Approximate values: calculated results with some random noise added.

This section concerns Pb_Si at the GaP/Si(001) heterointerface (1.69×10¹⁴ per cm²), whose substitutional impurity energy in the seventh atomic plane of silicon, referenced to the principal interface site in approximate DFT (r2SCAN) is 0.1 eV.
For the impurity energy on the Si sublattice in the first atomic plane of Si0.5Ge0.5, referenced to the principal interfacial site of substitutional B on Ge or Si sites at the Si0.5Ge0.5/Si(111) interface (1.95×10¹⁴ per cm²) (remark: the alloy is an ordered stand-in), approximate DFT (r2SCAN) yields 0.03 eV.
System: Si0.5Ge0.5 on Ge(001) with a substitutional P impurity (Ge or Si site) at the interface (1.55×10¹⁴ per cm²) (remark: the alloy is an ordered stand-in); functional: approximate DFT (r2SCAN); energy change on moving the impurity from the main interface site to the Ge site in the bulk of Si0.5Ge0.5: -0.1 eV.
Estimated impurity energy on the Al sublattice in the first atomic plane of Al0.5Ga0.5As, referenced to the principal interfacial site for a substitutional Sc impurity (Al or Ga site) at the Al0.5Ga0.5As/GaAs(001) interface (1.56×10¹⁴ per cm²) (approximate DFT (r2SCAN)): 0.12 eV.
The energy change on moving the impurity from the main interface site to the Ge site in the bulk of Si0.25Ge0.75 that approximate DFT (r2SCAN) assigns to substitutional Ga on Ge or Si sites at the Ge/Si0.25Ge0.75(001) interface (1.59×10¹⁴ per cm²) (remark: the alloy is an ordered stand-in) is 0.2 eV.
Going by approximate DFT (r2SCAN), the E_rel (substitutional, Si atomic layer 3, main interface site = 0) for Se in place of Ge or Si at the interface of Si0.75Ge0.25 on Si(001) (1.69×10¹⁴ per cm²) (remark: the alloy is an ordered stand-in) should be 0.04 eV.
If approximate DFT (r2SCAN) is used for Si0.5Ge0.5 on Ge(001) with a substitutional Se impurity (Ge or Si site) at the interface (1.55×10¹⁴ per cm²) (remark: the alloy is an ordered stand-in), the resulting impurity energy on the Si sublattice in the first atomic plane of Si0.5Ge0.5, referenced to the principal interfacial site is about 0.2 eV.
In the case of an interfacial Sc impurity occupying the Al, Ga or In site in the In0.5Al0.5As-on-In0.5Ga0.5As(001) heterostructure (1.44×10¹⁴ per cm²), the energy change on moving the impurity from the main interface site to the In site in the bulk of In0.5Al0.5As from approximate DFT (r2SCAN) is 0.12 eV.
The approximate DFT (r2SCAN) number for the energy change on moving the impurity from the main interface site to the P site in the bulk of In0.5Ga0.5P of Te in place of As or P at the interface of In0.5Ga0.5P on GaAs(001) (1.56×10¹⁴ per cm²) is about 0.0 eV.
